Task: estimate the ML-r²SCAN with HSE06's shift result for amorphous W76Si24 oxide (remark: a learned potential made the glass; this method failed a lab check).
Answer: predicted E_Tauc 4.08 eV

Task: estimate the ML-r²SCAN with HSE06's shift result for Ta–La–Nb–O glass (16.9 at.% Ta, 9.4 at.% La, 5 at.% Nb and 68.8 at.% O) (remark: a learned potential made the glass; this method failed a lab check).
Answer: predicted E_Tauc 4.66 eV

Task: estimate the ML-r²SCAN with HSE06's shift result for amorphous Ge45Zn28Ba21Ta6 oxide (remark: a learned potential made the glass; this method failed a lab check).
Answer: predicted E_Tauc 4.13 eV

Q: What does ML-r²SCAN with HSE06's shift give for amorphous Sb39Ge10Te51 (remark: a learned potential made the glass; this method failed a lab check)?
A: The predicted E_Tauc is 0.54 eV.